Estimates from a network trained on simulations for real and hypothetical materials (not first-principles results).

With ML-r2SCAN+rVV10, we obtain for CaAg2P3Se8 [R3] (remark: without LO-TO splitting) a top optical phonon of 460 cm⁻¹. Calculations on hexagonal V4IrGaC2 [P-6m2, #187] with ML-r2SCAN meta-GGA yield an energy of formation of -0.59 eV per atom. Calculations on hexagonal Zr3Pb2Ba3(10-12) surface [P63/mcm, #193] with ML-RPBE yield an adsorption energy of N by RPBE of -2.11 eV. With ML-r2SCAN meta-GGA, we obtain for cubic Ba2B4Se13 [Im-3m, #229] a mean electron mass of 1.23 electron masses. With ML-r2SCAN meta-GGA, we obtain for the interface between Fe3Tc and amorphous HfO2 (remark: a learned potential made the glass) a unrelaxed work of separation of 2.37 J/m². Calculations on a dilute Bi solute in Ag [Fm-3m] with ML-r2SCAN meta-GGA yield a heat of solution from its element of 0.58 eV. With ML-r2SCAN+U, we obtain for monoclinic Sr6Mn2Ga4WO16 [Cm, #8] a mean electron mass of 0.73 electron masses. With ML-r2SCAN meta-GGA, we obtain for melt-quenched amorphous SiO2-MgO-Y2O3-TiO2 (molar ratio 39.5:36:16.3:8.1) (remark: a learned potential made the glass) a formation energy of -3.22 eV/atom.